# Machine-learning estimates for known or invented materials

Task: estimate the ML model of a learned potential result for non-crystalline Si-Ti-Al-O (cation ratio Si:Ti:Al = 84:10:6).
Answer: mass density ρm 2.23 g/cc

Q: What does an ML model of a learned potential give for non-crystalline Mg-Al-Ti-O (cation ratio Mg:Al:Ti = 72:22:6)?
A: The mass density ρm is 3.02 g/cc.